{"formula": "trigonal BaCaAg2Bi2", "sg": "P-3m1", "xc": "ML-HSE", "predicted band gap [eV]": 0.00}
{"formula": "TlAu3O3(OH)5F", "sg": "Pmn21", "xc": "ML-DD-r²SCANH with spin-orbit coupling", "predicted band gap [eV]": 2.84}
{"formula": "monoclinic K2BaV2(PO4)4", "sg": "C2/m", "xc": "ML-HSE", "predicted band gap [eV]": 3.14}
{"formula": "triclinic C8H18F4Si2", "sg": "P1", "xc": "ML-HSE", "predicted band gap [eV]": 6.75}
{"formula": "K3Na2Li5Cr5S15", "sg": "Cm", "xc": "ML-HSE", "predicted band gap [eV]": 1.20}
{"formula": "hexagonal ordered Sr0.75Ca0.25Te", "sg": "P6_3/mmc", "xc": "ML-HSE", "predicted band gap [eV]": 2.35}
{"formula": "orthorhombic K2NaNbS4", "sg": "Fddd", "xc": "ML-HSE", "predicted band gap [eV]": 3.27}
{"formula": "rhombohedral BaHfN2", "sg": "R-3m", "xc": "ML-HSEsol", "predicted band gap [eV]": 0.72}
{"formula": "monoclinic Sr8Zn2In", "sg": "C2/m", "xc": "ML-HSE", "predicted band gap [eV]": 0.00}
{"formula": "cubic ordered Mg0.25Cd0.75S", "sg": "P-43m", "xc": "ML-HSE06 with spin-orbit coupling", "predicted band gap [eV]": 2.65}
{"formula": "Sr2TiGeO6", "sg": "Fm-3m", "xc": "ML-HSE", "predicted band gap [eV]": 4.42}
{"formula": "K3CaIn3IrF18", "sg": "Fm-3m", "xc": "ML-HSE", "predicted band gap [eV]": 2.37}
{"formula": "In3Sb5F12", "sg": "Cc", "xc": "ML-HSE", "predicted band gap [eV]": 1.71}
{"formula": "tetragonal LaYAl10N12", "sg": "P-4", "xc": "ML-HSE", "predicted band gap [eV]": 3.88}
{"formula": "orthorhombic Na5Ca2LaO6", "sg": "C222", "xc": "ML-DD-RSH-CAM with spin-orbit coupling", "predicted band gap [eV]": 6.13}
{"formula": "triclinic RbBa2Al5Si3O16", "sg": "P1", "xc": "ML-HSE", "predicted band gap [eV]": 6.06}